Properties predicted by machine learning for real and hypothetical materials:

formula	space group	method	estimated band gap [eV]
Zr3OsB4	Pnnm	ML-r²SCAN	0.0